Surrogate-model predictions

Calculations on Ga in interstitial configuration with charge +3 in WS2 (bulk 2H) with surrogate r2SCAN yield a diffusion barrier of 1.13 eV.

With ML-predicted r2SCAN, we obtain for interstitially diffusing Cu with charge -1 in SiC (P63mc) (4H) a migration enthalpy of 1.76 eV.

Calculations on vacancy-mediated W diffusion in ZnTe (F-43m) (zinc-blende, on Zn's site, paired with a vacancy of Zn, charge -2) with estimated r2SCAN yield a migration barrier of 1.63 eV.

Calculations on diffusing Hf interstitials with charge +2 in YOF (rhombohedral) with ML-r2SCAN yield a kinetic barrier to long-range diffusion of 2.14 eV.

With ML-HSE06, we obtain for Fe interstitial with charge +1 in monoclinic HfO2 a kinetic barrier to long-range diffusion of 2.95 eV.

Calculations on Mn atom at an interstitial site carrying total charge +3 in tetragonal ZrO2 with surrogate r2SCAN yield an activation energy for migration of 1.72 eV.

Calculations on Hf in interstitial configuration, q = +4 in germanium with ML-predicted r2SCAN yield a hopping barrier for long-range diffusion of 1.43 eV.

Calculations on the +2 state of interstitially diffusing Cu in rock-salt MgO with ML-r2SCAN yield a kinetic barrier to long-range diffusion of 0.86 eV.

Calculations on vacancy-assisted Br on O sites (with V_O) with charge +3 in Al2O3 (C2/m) (θ-phase) with ML-r2SCAN yield a migration enthalpy of 2.48 eV.

With ML-estimated HSE06, we obtain for the 0 state of the Mn interstitial in Y2O3 (Ia-3) (bixbyite) a migration barrier of 0.76 eV.

With ML-estimated r2SCAN, we obtain for mobile interstitial Ag with charge +1 in wurtzite GaN a migration energy of 0.79 eV.

With ML-estimated r2SCAN, we obtain for vacancy-mediated Mg_N (V_N partner) in ZrN (Fm-3m) (rock-salt) a migration enthalpy of 3.76 eV.

Calculations on W interstitial in charge state 0 in Si (diamond-cubic) with estimated r2SCAN yield an activation energy for migration of 1.74 eV.

Calculations on diffusing W interstitials, q = +1 in GaP (zinc-blende) with ML-predicted r2SCAN yield a migration barrier of 1.26 eV.

With ML-r2SCAN, we obtain for the F interstitial [+1] in rutile TiO2 a migration barrier of 1.53 eV.

Calculations on vacancy-assisted diffusion of substitutional vanadium on Ir sites in Ir (Fm-3m) (fcc) with surrogate DFT-r2SCAN yield a migration barrier of 2.27 eV.

Calculations on the +2 state of Ru atom at an interstitial site in zinc-blende ZnSe with surrogate HSE06 yield a migration energy of 1.07 eV.

Calculations on Fe(i)(+2) in orthorhombic YF3 with ML-predicted r2SCAN yield a diffusion barrier of 1.61 eV.

With surrogate r2SCAN, we obtain for interstitially diffusing S [-2] in C (Fd-3m) (diamond-cubic) a migration barrier of 3.44 eV.

Calculations on interstitial Mo in the +4 charge state in zinc-blende AlAs with estimated HSE06 yield a hopping barrier for long-range diffusion of 1.91 eV.

With ML-predicted r2SCAN, we obtain for interstitial Pd diffusion in GaSb (F-43m) (zinc-blende, charge +2) an energy barrier for diffusion (excluding formation) of 0.6 eV.